# Estimates from a network trained on simulations for real and hypothetical materials

ML-r2SCAN+rVV10 run on chalcopyrite CuAlTe2(110) covered by cubic Ir(100) (remark: this method failed a lab check) finished: work of separation = 2.86 J/m²
ML-r2SCAN meta-GGA run on Sc1 Zn3 (space group Pnma, no. 62), Sc–Zn antisite pair, charge: 0 finished: energy to exchange two nearby atoms = 1.88 eV
ML-r2SCAN+rVV10 run on amorphous Ag33Te29Se38 (remark: a learned potential made the glass) finished: formation energy = 0.00 eV/atom
ML-r2SCAN meta-GGA run on Ge2 P2 S7 (space group P-1, no. 2), (001) facet finished: ionization potential = 6.46 eV
ML-r2SCAN meta-GGA run on Au1 Pd1 W3 Y3 Zn1 (space group P-6, no. 174) finished: bulk modulus = 124 GPa
ML-RPBE run on In1 Mg1 Sr2 (space group R3m, no. 160), (0001) facet finished: adsorption energy of OH by RPBE = -1.99 eV
ML-r2SCAN meta-GGA run on Zn impurity in Pd at T = 800 K finished: free energy of segregation to grain boundaries = -0.11 eV
ML-r2SCAN meta-GGA run on VIr6Zn (space group C2/m) finished: formation energy = -0.27 eV per atom
ML-r2SCAN+rVV10 run on C14H8AgBi3O3 (space group P-1, no. 2) finished: bulk modulus = 19.4 GPa
ML-r2SCAN meta-GGA run on Mn3 O12 Ra2 Rb2 Te1 (space group P-3m1, no. 164), (01-11) facet finished: surface energy = 0.50 J/m²
ML-r2SCAN+rVV10 run on Ni(111) on a Li2SiO3(100) substrate (remark: this method failed a lab check) finished: work of separation = 0.62 J/m²
ML-r2SCAN meta-GGA run on Cu5 Mg6 Ni2 Pd3 (space group Cmcm, no. 63), (001) facet finished: work function = 4.15 eV
ML-r2SCAN+rVV10 run on Li8 S1 Se1 Te2 (space group I4/mmm, no. 139) finished: formation energy = -1.27 eV per atom
an ML model of a learned potential run on amorphous As10Ge6S84 finished: density = 2.28 g/cm³
ML-DD-RSH-CAM run on CuTa2O6 (space group Cmm2), O vacancy (remark: further charges may be stable) finished: transition level above valence band (+1/0) = 3.98 eV
ML-r2SCAN meta-GGA run on La2PtCu3Al4 (space group Pmc21) finished: shear modulus = 35.4 GPa
ML-r2SCAN meta-GGA run on Cl2 Mo2 O5 (space group Cmc21, no. 36), (100) facet finished: surface energy = 0.04 J/m²
ML-HSEsol run on As2 Ba5 O9 (space group P1, no. 1) finished: estimated band gap = 4.04 eV
ML-r2SCAN meta-GGA run on Au5 Gd3 O12 (space group P-1, no. 2), (201) facet, from the bulk band edges finished: ionization potential = 6.30 eV
ML-r2SCAN+rVV10 run on amorphous Ge0.51As0.2Te0.1S0.19 (remark: a learned potential made the glass) finished: formation energy = 0.02 eV/atom
ML-r2SCAN+rVV10 run on Fe(110) on SrHfO3(001) (orthorhombic perovskite structure) (remark: this method failed a lab check) finished: work of separation = 1.78 J/m²
ML-r2SCAN+rVV10 run on monolayer WS2 on Ag(111) finished: unrelaxed work of separation = 0.63 J/m²
ML-r2SCAN meta-GGA run on Ge1 Rh1 Ti1 (space group Ima2, no. 46), (010) facet finished: work function = 4.40 eV
ML-r2SCAN with HSE06's shift run on amorphous Ti0.72Hf0.16Si0.12O2 (remark: a learned potential made the glass; this method failed a lab check) finished: estimated Tauc gap = 4.14 eV